All results below come from a machine-learned surrogate that estimates what the named method would give; none is a calculation or measurement. Some random noise has been added.

Within the estimated HSE06 approximation, the defect-pair binding energy for one Na atom in place of a host Mo atom and interstitial Pd on neighbouring sites in bulk 2H-MoS2 (remark: all defects neutral) takes the value 1.92 eV.
The estimated HSE06 result for the defect-pair binding energy of the centre in wurtzite GaN resulting from the capture of interstitial Pt by a single N vacancy (remark: all defects neutral) is 5.66 eV.
If estimated HSE06 is used for rhombohedral LaAlO3 containing a single Ag interstitial and a single Bi atom replacing O as nearest neighbours, the resulting neutral-state binding energy is 3.8 eV.
For the first-neighbour pair formed by an adsorbed W atom and an adsorbed Li atom in monolayer MoS2, the binding energy (drop in energy from two distant neutral defects to one neutral pair) expected from estimated HSE06 is 0.7 eV.
In the case of the nearest-neighbour pair of a vacant Zn site and the Au interstitial in crystalline InGaZnO4, with Ga and Zn ordered in rows, the pair binding energy (energy of the isolated neutral defects minus that of the neutral pair) from estimated HSE06 is about 4.1 eV.
Based on estimated HSE06, the pairwise binding energy for P at a site normally held by Sn paired with La on the Sn sublattice at nearest-neighbour distance in litharge-type SnO (remark: all defects neutral) is estimated at 0.5 eV.
Estimated neutral-pair binding energy for an extra Li atom between lattice sites adjacent to Zr at an interstitial site in rutile TiO2 (estimated HSE06): 0.03 eV.
Here the pair stabilization energy (energy saved by combining two neutral defects into a neutral complex) for a single Li atom replacing In adjacent to the Sr_Ga substitutional defect in InGaAs2 (P-4m2) is given by estimated HSE06 as 0.24 eV.
System: monolayer MoTe2 containing a single Sn atom replacing Te and the Co adatom as nearest neighbours; functional: estimated HSE06; pair binding energy (energy of the isolated neutral defects minus that of the neutral pair): about 1.4 eV.
Estimated HSE06 | the Cr interstitial paired with an extra Al atom between lattice sites at nearest-neighbour distance in Cu2O | pair dissociation energy (energy needed to split the neutral pair into isolated neutral defects) | 2.9 eV
We report the estimated HSE06 pairwise binding energy for Ag occupying one Si site next to the C interstitial in 4H-SiC (remark: all defects neutral) as about 1.55 eV.
Estimated neutral binding energy (referenced to the two isolated neutral defects, positive if pairing is favoured) for a defect pair in La2O3 with the C_O substitutional defect next to F occupying one O site (estimated HSE06): 3.08 eV.
The table lists the estimated HSE06 binding energy for a defect pair in In0.5Ga0.5As, with In and Ga in alternate (001) planes (the real alloy is mostly random) with W on the Ga sublattice next to a single Ca atom replacing Ga (remark: all defects neutral) as 0.4 eV.
For the product of an interstitial B atom falling into the V_O defect in CeO2 (Fm-3m), the estimated HSE06 binding energy (neutral pair relative to its separate neutral parts, positive if bound) is about -0.56 eV.
Checked the estimated HSE06 complex binding energy (sum of the two neutral formation energies minus that of the neutral pair) for the nearest-neighbour pair of Pd on the Al sublattice and the Zr-on-Al substitution in AlAs and got about 1.2 eV.
If estimated HSE06 is used for Y substituting for Mo directly beside a single Ag atom replacing Mo in monolayer MoS2 (remark: all defects neutral), the resulting defect-pair binding energy is 0.9 eV.
For the nearest-neighbour configuration of P occupying one S site and an extra vanadium atom between lattice sites in bulk 2H-WS2 (remark: all defects neutral), the defect-defect binding energy at the estimated HSE06 level of theory is about 2.1 eV.
